Estimated by a model fitted to DFT

## Ni2In3(0001) on a TiTc(110) substrate
surrogate r2SCAN+rVV10 results
work of separation: 2.75 J/m²

## Mo3Si(100) on a HfO2(001) [Pbca] substrate
surrogate r2SCAN+rVV10 results
remark: this method failed a lab check: work of separation
work of separation: 2.22 J/m²

## TeO3(01-12) on a Rh2O3(001) substrate
surrogate r2SCAN+rVV10 results
work of separation: 2.38 J/m²

## WC(10-10) on an Ag2O(110) substrate
surrogate r2SCAN+rVV10 results
remark: this method failed a lab check: work of separation
work of separation: 1.48 J/m²

## Th(100) on a CaZnF4(001) substrate
surrogate r2SCAN+rVV10 results
remark: this method failed a lab check: work of separation
work of separation: 1.77 J/m²

## Nb2C(201) on a NiAs(10-10) substrate
surrogate r2SCAN+rVV10 results
work of separation: 2.91 J/m²

## Pbam Ti9Se2(100) on R-3m Sr2NI(0001)
surrogate r2SCAN+rVV10 results
remark: this method failed a lab check: work of separation
work of separation: 0.75 J/m²

## NaYS2(10-14) on a GaP(100) substrate
surrogate r2SCAN+rVV10 results
work of separation: 0.9 J/m²

## BaS(100) on a SiC(100) [F-43m] substrate
surrogate r2SCAN+rVV10 results
work of separation: 2.01 J/m²

## MgB2(10-11) on a SrTe(100) substrate
surrogate r2SCAN+rVV10 results
remark: this method failed a lab check: work of separation
work of separation: 0.62 J/m²

## W(110)–V-terminated V3Si(111) interface
surrogate r2SCAN+rVV10 results
remark: this method has passed no lab check, and failed one on pairs that react
work of separation: 5.07 J/m²

## Sb2Te(0001) on an Ar(100) substrate
surrogate r2SCAN+rVV10 results
remark: this method failed a lab check: work of separation
work of separation: 0.14 J/m²